- AlIn3Cu20 (C2/m): ML-r2SCAN estimated band gap E_g 0.0 eV
- Mg4RhCu6P6 (Im-3m): ML-PBEsol modulus of rigidity (G) 45 GPa
- melt-quenched amorphous Ti–K (78 at.% Ti and 22 at.% K): ML-r2SCAN (remark: a learned potential made the glass) volumetric mass density 3.4 g cm⁻³
- Ag3TaSe4 (I-42m): ML-HSE06 estimated band gap E_g 1.9 eV
- RbK2P (Fm-3m), temperature: 300: ML-r2SCAN directionally averaged lattice thermal conductivity κ_l at 300 K for a monoisotopic composition (Peierls–Boltzmann equation, r2SCAN) 0.9 W/mK
- CuGaS2(110) covered by BaCu2Se2(001): ML-r2SCAN+rVV10 with HSE06 band edges E_v(film) - E_v(substrate) 0.4 eV
- Rh6W(10-10) slab (R-3): ML-PBEsol surface energy 2.8 J m-2
- film of Pd2Si(0001) on InF3(01-12): ML-r2SCAN+rVV10 (remark: this method failed a lab check) work of separation 1.1 J m-2
- Nb2AlC(0001)/Cu2O(111): ML-r2SCAN+rVV10 with HSE06 band edges (remark: this method failed a lab check) n-type Schottky barrier 0.7 eV
- a-HfO2–Ga3Mg interface: ML-r2SCAN (remark: a learned potential made the glass) unrelaxed interfacial separation energy per unit area 1.6 J m-2
- In0.4375Al0.5625As/In0.75Ga0.25P on Ge(001): ML-HSE06 with spin–orbit coupling (remark: this method failed a lab check) E_v(first layer) - E_v(second layer) 0.2 eV
- BaTi0.75Sn0.25O3/LaScO3 on a (001) SrTiO3 substrate: an ML model of a dielectric-dependent hybrid with spin–orbit coupling (remark: this method failed a lab check) E_v(first layer) - E_v(second layer) -0.1 eV
- SrMg3Ti4O12 (I4mm): ML-HSE06, on the structure from r2SCANh HSE06 electronic dielectric constant 4.6
- IrW2P6 (C222): ML-r2SCAN modulus of rigidity (G) 131 GPa
- ThHf3Be4Ge3Si (P-6m2): ML-r2SCAN electron-phonon resistivity at 300 K 18 μΩ-cm
- Rb2O(111) covered by ZrSe2(0001): ML-r2SCAN+rVV10 with HSE06 band edges E_v(film) - E_v(substrate) -0.1 eV